Machine-learning estimates.

VLiP₂S₆ (2L) by ML-r2SCAN+rVV10 (remark: this method failed a lab check) -> separation work 0.24 J m⁻²